Estimated by a model fitted to DFT

wurtzite GaN in P63mc, N_i–Cd_Ga center; estimated hybrid DFT (HSE06) (remark: shallow levels aren't counted); acceptor level (0/-) above Ev 2.66 eV
hafnon (HfO4Si), B_Hf–As_O center; ML-estimated hybrid DFT (HSE06) (remark: shallow levels aren't counted); triple acceptor level (2-/3-) above Ev 6.76 eV